Values estimated by a neural network for materials that may not exist:

Calculations on a (0 1 1) slab of GaK2LiSb2 [Ibam, #72] with ML-r2SCAN+rVV10 yield a surface energy per unit area of 0.4 J/m2.

Calculations on a (11-20) slab of AlOScSi [P63mc, #186] with ML-r²SCAN yield a surface energy per unit area of 1.1 J/m2.

Calculations on a (1 1 0) slab of AlSiY [I41md, #109] with ML-r2SCAN+rVV10 yield a surface energy per unit area of 1.3 J/m2.

With ML-r²SCAN, we obtain for a (1 -1 0) slab of Al3BBe2S8 [P1, #1] a surface energy per unit area of 0.6 J/m2.